Estimated by a model fitted to DFT

β-Si₃N₄ (No. 176), Be substitutional on Si neighboring an interstitial H atom; estimated HSE06; binding energy (positive if they attract) (Be_Si(-1) + H_i(+1) → Be_Si–H_i(0)) 1.49 eV
4H-SiC, diffusion of interstitial Cr, doubly positive; ML-predicted HSE06; migration barrier 3.25 eV
HfO₂ (No. 29), Mo substitutional on Hf neighboring a Zr substitutional on Hf; ML-predicted HSE06 (remark: shallow levels aren't counted); transition level above valence band (-4/-5) 5.95 eV
NiSi (Pnma), Ag migration by the vacancy mechanism, orthorhombic, on Ni's site, paired with a vacancy of Ni; ML-r2SCAN; migration barrier 2.57 eV
diamond-cubic C, vacancy-assisted diffusion of substitutional Te on C sites, doubly negative; ML-estimated HSE06; migration barrier 9.98 eV
ZrHfO₄ (No. 7), K substitutional on Zr neighboring a vacancy on the O sublattice, ordered alloy; surrogate HSE06 (remark: shallow levels aren't counted); transition level above valence band (+1/-1) 1.39 eV
alpha-Al₂O₃, Fe substitutional on Al neighboring an O-on-Al antisite defect; estimated HSE06 (remark: shallow levels aren't counted); transition level above valence band (-2/-3) 5.26 eV
wurtzite BeO (No. 186), B substitutional on Be neighboring an interstitial Cr atom; surrogate HSE06; binding energy (positive if they attract) (Fermi level at mid-gap) 0.11 eV